ZrAlMn2Ge4 (P4mm, no. 99) by ML-r²SCAN → E_coh (SOC) 4.13 eV per atom
BaZnP2PdO9 (C2/m) by ML-r²SCAN → E_coh (SOC) 5.05 eV per atom
La2PtSn2O8 (C2/m, no. 12) by ML-r²SCAN → E_coh (SOC) 5.59 eV per atom
CaMg2F6 (C2/m) by ML-r²SCAN → E_coh (SOC) 5.09 eV per atom
La3RhZn (Fmmm) by ML-r²SCAN → E_coh (SOC) 4.15 eV per atom
MgMnNb3Rh5 (Fmmm, no. 69) by ML-r²SCAN → E_coh (SOC) 5.49 eV per atom
Ca2Fe3 (P-1, no. 2) by ML-r²SCAN → E_coh (SOC) 3.41 eV per atom
SrHgCd2S4 (I-42m, no. 121) by ML-r2SCAN+rVV10 → E_coh (SOC) 3.13 eV per atom